Rough figures, taken from calculations and perturbed at random.

Within approximate HSE, the binding energy (positive if they attract) (between neutral defects) for As on Ga's site next to S on As's site in zinc-blende GaAs (F-43m) comes to 1.03 eV.
The approximate HSE functional places the binding energy (positive if they attract) (between neutral defects) for substitutional nitrogen adjacent to substitutional nitrogen (NGe–NGe) in Ge (germanium) at 2.90 eV.
Checked the approximate HSE binding energy (positive if they attract) (between neutral defects) for Sn on Si's site next to interstitial H in alpha-quartz SiO2 (P3221) and got about 1.47 eV.
For In on Ga's site next to Zn on Ga's site in wurtzite GaN (P63mc), approximate HSE gives the binding energy (positive if they attract) (between neutral defects) as about 0.46 eV.
This section concerns a beryllium-on-boron substitution adjacent to a carbon-on-nitrogen substitution (BeB–CN) in BN (boron nitride) (F4̄3m), whose binding energy (positive if they attract) (between neutral defects) in approximate HSE is about 2.02 eV.
We report the approximate HSE binding energy (positive if they attract) (between neutral defects) for a nitrogen-on-oxygen substitution adjacent to the oxygen vacancy (NO–VO) in zircon (ZrSiO₄) as about 1.4 eV.
With the approximate HSE functional, the binding energy (positive if they attract) (between neutral defects) for a carbon-on-oxygen substitution adjacent to a carbon-on-oxygen substitution (CO–CO) in ordered Hf₀.₅Zr₀.₅O₂ (Pc, chemically ordered alloy) (remark: a level of C_O–C_O may be missing) works out to about 5.1 eV.
Going by approximate HSE, the binding energy (positive if they attract) (between neutral defects) for a lithium-on-beryllium substitution adjacent to the hydrogen interstitial (Li_Be–Hᵢ) in wurtzite beryllium oxide should be about 6.61 eV.
Our approximate HSE estimate of the binding energy (positive if they attract) (between neutral defects) for substitutional indium adjacent to the vacancy (InSi–VSi) in Si (silicon) is about 2.4 eV.
Note that the approximate HSE binding energy (positive if they attract) (between neutral defects) for a germanium-on-zirconium substitution adjacent to a strontium-on-zirconium substitution (GeZr–SrZr) in m-zirconia (remark: the host may rearrange around Ge_Zr–Sr_Zr(0); the host may rearrange around Sr_Zr(0)) is about 1.08 eV.
In this work, the binding energy (positive if they attract) (between neutral defects) for a germanium-on-yttrium substitution adjacent to the yttrium vacancy (GeY–VY) in cubic yttrium oxide (Ia3̄) (remark: the host may rearrange around Ge_Y–v_Y(0)) at the approximate HSE level is about 3.2 eV.
We consider substitutional nitrogen adjacent to the nitrogen interstitial (N_Si–Nᵢ) in Si (silicon), for which the approximate HSE binding energy (positive if they attract) (between neutral defects) is about 2.2 eV.
For substitutional gold adjacent to the carbon interstitial (Au_Si–Cᵢ) in Si (silicon) (remark: Au_Si–C_i can rearrange into a lower defect), the binding energy (positive if they attract) (between neutral defects) expected from approximate HSE is about 0.92 eV.
The table lists the approximate HSE binding energy (positive if they attract) (between neutral defects) for a germanium-on-silicon substitution adjacent to the silicon vacancy (GeSi–VSi) in 4H-silicon carbide (P6₃mc) (remark: Ge_Si–v_Si(0) can rearrange into a lower defect; Ge_Si–v_Si can rearrange into a lower defect; v_Si can rearrange into a lower defect) as about -0.04 eV.
